Surrogate-model predictions

| crystal | system | functional | binding energy at E_F = mid-gap [eV] |
|---|---|---|---|
| polar orthorhombic HfO2 | F_O substitution paired with Mo substituting for Hf | ML-predicted HSE06 | -0.13 |